Task: estimate the ML-HSE06 result for BaSr2MgTe4 (Cmcm).
Answer: electronic part of the polarisability (α_el) 42.5 Å³ per formula unit